Machine-learning estimates, not calculations

- α-GaN, Cl–In defect pair (Cl(i)–In(Ga)): ML-predicted HSE06 hybrid DFT (remark: shallow levels aren't counted) charge-state transition level (-1/0) under the CBM 0.73 eV
- theta-Al2O3 (space group C2/m), vacancy–P defect pair (V(O)–P(O)): ML-estimated HSE06 hybrid DFT (remark: shallow levels aren't counted) charge-state transition level (+2/+3) under the CBM 5.18 eV